| crystal | symmetry | system | method | remark | result |
|---|---|---|---|---|---|
| RbMg2InTe4 | #121 | - | ML-r2SCAN+rVV10 and r2SCAN | - | stabilisation energy of the electron polaron 20 meV |
| HfNbMo2 | P4/mmm | - | ML-r²SCAN | - | daylight transmission at 10 nm thickness 27.5 % |
| LaGaTiO5 | #15 | - | ML-r²SCAN | - | electron effective mass for density of states calculations 2.11 m0 |
| Y3P2Te | #139 | - | ML-r²SCAN | - | magnetization M 0.000 μB per atom |
| P6/mmm NbB2(10-11) on P-62m Pd2Si(11-21) | - | - | ML-r2SCAN+rVV10 | - | Φ(film) − Φ(substrate) -0.58 eV |
| PdAsAu | #107 | - | ML-r²SCAN | - | hyperbolic bandwidth 0.000 eV |
| Ag2HgZrS4 | #31 | Hg(Ag) | ML-r2SCAN with HSE06 band edges | further charges may be stable | transition level ε(+/0) measured down from the CBM 0.07 eV |
| VTa2S6 | #188 | - | ML-r2SCAN+rVV10 | - | Θ_D 281 K |